According to ML-r2SCAN+rVV10 with HSE06 band edges, P-3m1 TiTe2(0001) on R3m GeTe(11-20) (remark: this method failed a lab check) has an electron barrier of 0.75 eV.